ML estimates for materials that may not exist (not simulated directly):

At the ML-r2SCAN level, Rb5Sn19 (I4/m, No. 87) shows a mean atomic volume of 35 Å³/atom.